Output of a DFT surrogate for known or invented materials.

We ran ML-r²SCAN+rVV10 with HSE06 band edges on monolayer ZrNCl on Cd(10-10) (remark: this method failed a lab check) and found that its n-type SBH is 0.2 eV.

When the In (101)/1L-PtTe<sub>2</sub> contact is calculated with ML-r²SCAN+rVV10 with HSE06 band edges (remark: this method failed a lab check), the n-type SBH is 0.6 eV.

We ran ML-r²SCAN+rVV10 with HSE06 band edges on the Cd (0001)/1L-ZrS<sub>2</sub> contact (remark: this method failed a lab check) and found that its n-type SBH is 0.3 eV.

When the WSi<sub>2</sub> (110)/1L-PtTe<sub>2</sub> contact is calculated with ML-r²SCAN+rVV10 with HSE06 band edges (remark: this method failed a lab check), the n-type SBH is 0.8 eV.

When the HfSiS/1L-GeS contact is calculated with ML-r²SCAN+rVV10 with HSE06 band edges (remark: this method failed a lab check), the n-type SBH is 1.5 eV.

When the ZrN (100)/1L-HfS<sub>2</sub> contact is calculated with ML-r²SCAN+rVV10 with HSE06 band edges (remark: this method failed a lab check), the n-type SBH is 0.2 eV.

We ran ML-r²SCAN+rVV10 with HSE06 band edges on monolayer α-In2Se3 (octahedral In down) on Td-MoTe2 (remark: this method failed a lab check) and found that its n-type SBH is -0.2 eV.

We ran ML-r²SCAN+rVV10 with HSE06 band edges on monolayer HfS2 on Cu(100) (remark: this method failed a lab check) and found that its n-type SBH is 0.3 eV.

When the Co (10-10)/1L-Bi<sub>2</sub>Se<sub>3</sub> contact is calculated with ML-r²SCAN+rVV10 with HSE06 band edges (remark: this method failed a lab check), the n-type SBH is -0.6 eV.

When monolayer h-BN on Cd(10-10) is calculated with ML-r²SCAN+rVV10 with HSE06 band edges (remark: this method failed a lab check), the n-type SBH is 2.7 eV.

When the ZrTe<sub>2</sub>/1L-SnSe contact is calculated with ML-r²SCAN+rVV10 with HSE06 band edges (remark: this method failed a lab check), the n-type SBH is 1.5 eV.

When the Ni (100)/1L-BiOI contact is calculated with ML-r²SCAN+rVV10 with HSE06 band edges (remark: this method failed a lab check), the n-type SBH is -0.5 eV.